Rough figures, taken from calculations and perturbed at random

With approximate HSE06, we obtain for a B-for-Si substitution paired with a S-for-C substitution in 4H-SiC a transition level below conduction band (+1/0) of -0.37 eV.